ML estimates for materials that may not exist (not calculations).

| Formula | Method | Remark | ΔE_form [eV atom⁻¹] |
|---|---|---|---|
| amorphous (ZrO2)0.603(MgO)0.339(La2O3)0.058 | ML-r2SCAN+rVV10 | a learned potential made the glass | -3.49 |
| amorphous Al0.63Mg0.37O0.393N0.615 | ML-r2SCAN+rVV10 | a learned potential made the glass | -1.94 |